Estimated by a model fitted to DFT

surrogate HSE06 hybrid DFT gives an Au–N defect pair (AuSi–NC) in 3C-SiC (No. 216) (remark: shallow levels aren't counted) a (-/0) acceptor level above the valence band of 1.05 eV.
surrogate r2SCAN meta-GGA gives migration of the Nb_B–V_B pair in BAs (No. 216) (zinc-blende, doubly positive) a migration barrier of 4.04 eV.
surrogate HSE06 hybrid DFT predicts that a Li–Ti defect pair (LiIn–TiIn) in c-In₂O₃ has a pair binding energy (positive = bound) for E_F = E_v + E_g/2 of 1.02 eV.
surrogate HSE06 hybrid DFT predicts that an Y–Cl defect pair (Y_Al–Clᵢ) in AlN (remark: shallow levels aren't counted) has a (-/0) acceptor level above the valence band of 3.17 eV.
surrogate HSE06 hybrid DFT predicts that a complex of an Ag dopant on a Ge site and a vanadium dopant on a Si site in zincblende Si₀.₅Ge₀.₅ (No. 216) (ordered alloy structure) has a pair binding energy (positive = bound) for neutral pair from neutral constituents of 0.92 eV.
ML-estimated HSE06 hybrid DFT predicts that an Al–Na defect pair (AlZn–NaIn) in InGaZnO₄ (No. 10) (ordered alloy structure) has a pair binding energy (positive = bound) for neutral pair from neutral constituents of 2.86 eV.
ML-estimated HSE06 hybrid DFT gives a Sn–H defect pair (Sn_Hf–Hᵢ) in baddeleyite-type HfO₂ (remark: shallow levels aren't counted) a (3-/-) transition level above the valence band of 4.81 eV.
surrogate HSE06 hybrid DFT gives a Sn–N defect pair (Sn_La–Nᵢ) in rhombohedral LaAlO₃ (No. 167) a pair binding energy (positive = bound) for Sn_La⁺ + Nᵢ³⁺ ⇌ (Sn_La–Nᵢ)⁴⁺ of 0.81 eV.
ML-estimated HSE06 hybrid DFT predicts that an I–C defect pair (I_O–Cᵢ) in monoclinic ZrO₂ has a pair binding energy (positive = bound) for neutral pair from neutral constituents of 1.85 eV.
surrogate HSE06 hybrid DFT gives a N–C defect pair (N_O–Cᵢ) in hexagonal La₂O₃ (No. 164) (remark: shallow levels aren't counted) a (+/3+) transition level above the valence band of 3.05 eV.
estimated HSE06 hybrid DFT predicts that an Ag–Li defect pair (Ag_Ga–Liᵢ) in monoclinic Ga₂O₃ (remark: shallow levels aren't counted) has a (-/0) acceptor level above the valence band of 1.45 eV.
ML-HSE06 hybrid DFT gives diffusion of interstitial In in Cu₂O (No. 224) (cuprite, singly positive) a migration barrier of 0.6 eV.
estimated HSE06 hybrid DFT gives a Si–Te defect pair (SiGe–TeO) in α-quartz GeO₂ (remark: shallow levels aren't counted) a (+/2+) double donor level above the valence band of 1.34 eV.
ML-predicted HSE06 hybrid DFT predicts that Si on Sb's site next to interstitial Cl in zinc-blende GaSb (F-43m) has a pair binding energy (positive = bound) for Si_Sb⁻ + Clᵢ⁺ ⇌ (Si_Sb–Clᵢ)⁰ of 0.64 eV.
ML-estimated HSE06 hybrid DFT predicts that a C–vacancy defect pair (CTi–VSr) in tetragonal SrTiO₃ has a pair binding energy (positive = bound) for neutral pair from neutral constituents of 0.53 eV.
ML-predicted HSE06 hybrid DFT predicts that migration of the W_Al–V_Al pair in Al₂O₃ (No. 167) (corundum, net charge 0) has a migration barrier of 2.97 eV.
ML-estimated HSE06 hybrid DFT predicts that an Ag–As defect pair (AgGa–AsGa) in GaAs (remark: shallow levels aren't counted) has a (0/+) donor level below the conduction band of 1.16 eV.
estimated HSE06 hybrid DFT gives a La–Se defect pair (LaHf–SeO) in ordered Hf₀.₅Zr₀.₅O₂ (No. 7) (ordered alloy structure) a pair binding energy (positive = bound) for La_Hf⁻ + Se_O⁴⁺ ⇌ (La_Hf–Se_O)³⁺ of 1.09 eV.
estimated HSE06 hybrid DFT gives a Cl–F defect pair (Cl_N–Fᵢ) in GaN a pair binding energy (positive = bound) for Cl_N²⁺ + Fᵢ⁻ ⇌ (Cl_N–Fᵢ)⁺ of 1.39 eV.
estimated HSE06 hybrid DFT predicts that a Ca–Sr defect pair (CaSc–SrSc) in C-type Sc₂O₃ has a pair binding energy (positive = bound) for Ca_Sc⁻ + Sr_Sc⁻ ⇌ (Ca_Sc–Sr_Sc)²⁻ of -0.21 eV.
surrogate HSE06 hybrid DFT predicts that a Sc–F defect pair (Sc_Si–Fᵢ) in Si has a pair binding energy (positive = bound) for Sc_Si⁺ + Fᵢ⁺ ⇌ (Sc_Si–Fᵢ)²⁺ of 1.13 eV.
ML-estimated HSE06 hybrid DFT predicts that a Ta–Zn defect pair (TaBe–ZnBe) in bromellite (BeO) has a pair binding energy (positive = bound) for Ta_Be⁺ + Zn_Be⁰ ⇌ (Ta_Be–Zn_Be)⁺ of 0.27 eV.
estimated HSE06 hybrid DFT gives N on O's site next to Te on O's site in alpha-quartz SiO2 (P3221) (remark: shallow levels aren't counted) a (2+/3+) triple donor level above the valence band of 0.28 eV.
ML-predicted HSE06 hybrid DFT gives a Sb–Co defect pair (Sb_Ca–Coᵢ) in fluorite CaF₂ (remark: shallow levels aren't counted) a (4-/3-) transition level above the valence band of 9.19 eV.